ML estimates for possibly hypothetical materials (not first-principles results)

1. C5H5O3Hf (space group P-1, No. 2): ML-r2SCAN+rVV10 hole effective mass mp* 5.0 m_e